amorphous SiO2/HfO2 with an oxide layer of 50% Eu and 50% Yb | ML-r2SCAN (remark: a learned potential made the glass; this method failed a lab check; the HfO2 is largely crystalline) | shift in threshold voltage: -0.34 V
amorphous SiO$_{2}$/HfO$_{2}$ gate stack with 75% Ac–25% Li oxide dipole layer | ML-r2SCAN (remark: a learned potential made the glass; this method failed a lab check; the HfO2 is largely crystalline) | shift in threshold voltage: -0.70 V
amorphous SiO$_{2}$/HfO$_{2}$ gate stack with 75% Nb–25% Sn oxide dipole layer | ML-r2SCAN (remark: a learned potential made the glass; this method failed a lab check; the HfO2 is largely crystalline) | shift in threshold voltage: -0.22 V
amorphous SiO2/HfO2 with an oxide layer of 50% Tl and 50% Nb | ML-r2SCAN (remark: a learned potential made the glass; this method failed a lab check; the HfO2 is largely crystalline) | shift in threshold voltage: -0.64 V
amorphous SiO$_{2}$/HfO$_{2}$ gate stack with 75% Dy–25% Sm oxide dipole layer | ML-r2SCAN (remark: a learned potential made the glass; this method failed a lab check; the HfO2 is largely crystalline) | shift in threshold voltage: -0.41 V
amorphous SiO$_{2}$/HfO$_{2}$ gate stack with 75% Y–25% Al oxide dipole layer | ML-r2SCAN (remark: a learned potential made the glass; this method failed a lab check; the HfO2 is largely crystalline) | shift in threshold voltage: -0.29 V
amorphous SiO$_{2}$/HfO$_{2}$ gate stack with 50% Dy–50% Ra oxide dipole layer | ML-r2SCAN (remark: a learned potential made the glass; this method failed a lab check; the HfO2 is largely crystalline) | shift in threshold voltage: -0.77 V
amorphous SiO2/HfO2 with an oxide layer of 75% Ca and 25% Ti | ML-r2SCAN (remark: a learned potential made the glass; this method failed a lab check; the HfO2 is largely crystalline) | shift in threshold voltage: -0.66 V
amorphous SiO2/HfO2 with an oxide layer of 50% C and 50% Gd | ML-r2SCAN (remark: a learned potential made the glass; this method failed a lab check; the HfO2 is largely crystalline) | shift in threshold voltage: -0.48 V
amorphous SiO$_{2}$/HfO$_{2}$ gate stack with 75% Th–25% Ba oxide dipole layer | ML-r2SCAN (remark: a learned potential made the glass; this method failed a lab check; the HfO2 is largely crystalline) | shift in threshold voltage: -0.71 V
amorphous SiO2/HfO2 with an oxide layer of 75% Sn and 25% Bi | ML-r2SCAN (remark: a learned potential made the glass; this method failed a lab check; the HfO2 is largely crystalline) | shift in threshold voltage: -0.21 V
amorphous SiO$_{2}$/HfO$_{2}$ gate stack with 50% Be–50% Yb oxide dipole layer | ML-r2SCAN (remark: a learned potential made the glass; this method failed a lab check; the HfO2 is largely crystalline) | shift in threshold voltage: -0.14 V
amorphous SiO$_{2}$/HfO$_{2}$ gate stack with 75% Mo–25% Na oxide dipole layer | ML-r2SCAN (remark: a learned potential made the glass; this method failed a lab check; the HfO2 is largely crystalline) | shift in threshold voltage: -0.76 V
amorphous SiO$_{2}$/HfO$_{2}$ gate stack with 50% Dy–50% Te oxide dipole layer | ML-r2SCAN (remark: a learned potential made the glass; this method failed a lab check; the HfO2 is largely crystalline) | shift in threshold voltage: -0.48 V
amorphous SiO$_{2}$/HfO$_{2}$ gate stack with 50% Ag–50% Dy oxide dipole layer | ML-r2SCAN (remark: a learned potential made the glass; this method failed a lab check; the HfO2 is largely crystalline) | shift in threshold voltage: -0.83 V
amorphous SiO2/HfO2 with an oxide layer of 50% Sb and 50% Rb | ML-r2SCAN (remark: a learned potential made the glass; this method failed a lab check; the HfO2 is largely crystalline) | shift in threshold voltage: -1.31 V